## Sb5Te [Cmmm]
ML-r²SCAN results
σ$_{abs}$/V for a small spherical nanoparticle in water at λ = 700–1350 nm: 1.13 μm²/μm³

## Y$_8$Ni$_8$MoPd$_7$ [P4$_2$/m]
ML-r²SCAN results
σ$_{abs}$/V for a small spherical nanoparticle in water at λ = 700–1350 nm: 4.70 μm²/μm³

## Zn$_2$Au$_2$In [P4/mbm]
ML-r²SCAN results
σ$_{abs}$/V for a small spherical nanoparticle in water at λ = 700–1350 nm: 1.68 μm²/μm³

## Ti5Mn4Pd [P4/mmm]
ML-r²SCAN results
σ$_{abs}$/V for a small spherical nanoparticle in water at λ = 700–1350 nm: 4.82 μm²/μm³

## La$_{21}$Mn$_8$C$_{12}$Sb$_7$ [Fm-3m]
ML-r²SCAN results
σ$_{abs}$/V for a small spherical nanoparticle in water at λ = 700–1350 nm: 6.58 μm²/μm³

## Y$_2$NiAu$_3$ [Pmm2]
ML-r²SCAN results
σ$_{abs}$/V for a small spherical nanoparticle in water at λ = 700–1350 nm: 6.17 μm²/μm³

## Ir$_3$SbTe$_3$ [P6$_3$/m]
ML-r²SCAN results
σ$_{abs}$/V for a small spherical nanoparticle in water at λ = 700–1350 nm: 5.15 μm²/μm³

## BaNi6Ga12 [R-3m]
ML-r²SCAN results
σ$_{abs}$/V for a small spherical nanoparticle in water at λ = 700–1350 nm: 3.80 μm²/μm³

## CaLa$_4$Ru$_2$ [P2$_1$/m]
ML-r²SCAN results
σ$_{abs}$/V for a small spherical nanoparticle in water at λ = 700–1350 nm: 5.69 μm²/μm³

## Ti5Hf3O [P63/mcm]
ML-r²SCAN results
σ$_{abs}$/V for a small spherical nanoparticle in water at λ = 700–1350 nm: 4.29 μm²/μm³

## HfCaZnFe [F-43m]
ML-r²SCAN results
σ$_{abs}$/V for a small spherical nanoparticle in water at λ = 700–1350 nm: 7.38 μm²/μm³

## Cs$_4$In$_3$ [I-43d]
ML-r²SCAN results
σ$_{abs}$/V for a small spherical nanoparticle in water at λ = 700–1350 nm: 8.8 μm²/μm³